Properties predicted by machine learning:

ML-DFT-r2SCAN run on tetragonal magnesium cadmium zinc oxide (Mg6CdZnO8) (P4/mmm, tetragonal), (001) slab, from the bulk band edges finished: ionization potential = 4.07 eV
ML-DFT-r2SCAN run on orthorhombic barium tin oxide (Ba3SnO4) (Pmn21, orthorhombic), (010) slab, from the bulk band edges finished: ionization potential = 3.14 eV